HS₂Y (space group #33) was studied in ML-r²SCAN+rVV10, where its density of states effective mass of holes equals 1.81 mₑ.
Within ML-r²SCAN, Na₃PaS₄ (space group #13) is found to have a density of states effective mass of holes of 6.3 mₑ.